Q: What does ML-DFT-r2SCAN give for largely disordered BaTa on amorphous Al2O3 (remark: a learned potential made the glass)?
A: The unrelaxed work of separation is 2.81 J/m².

Task: estimate the ML-DFT-r2SCAN result for crystalline NbTa deposited on a-ZrO2, with 7 O/nm² at the interface (remark: a learned potential made the glass).
Answer: unrelaxed work of separation 2.77 J/m²

Task: estimate the ML-DFT-r2SCAN result for Mn3Ti deposited on a-Al2O3 (remark: a learned potential made the glass).
Answer: unrelaxed work of separation 2.98 J/m²

Q: What does ML-DFT-r2SCAN give for crystalline ScZrN2 on amorphous Al2O3 (remark: a learned potential made the glass)?
A: The unrelaxed work of separation is 1.65 J/m².

Q: What does ML-DFT-r2SCAN give for largely disordered AlRh deposited on a-HfO2 (remark: a learned potential made the glass)?
A: The unrelaxed work of separation is 2.45 J/m².

Q: What does ML-DFT-r2SCAN give for crystalline RhTa deposited on a-SiO2 (remark: a learned potential made the glass)?
A: The unrelaxed work of separation is 2.05 J/m².

Task: estimate the ML-DFT-r2SCAN result for crystalline Hf3Sb on amorphous Al2O3 with 2 O/nm² between them (remark: a learned potential made the glass).
Answer: unrelaxed work of separation 2.95 J/m²

Q: What does ML-DFT-r2SCAN give for CaIn deposited on a-HfO2, with 2 O/nm² at the interface (remark: a learned potential made the glass)?
A: The unrelaxed work of separation is 2.93 J/m².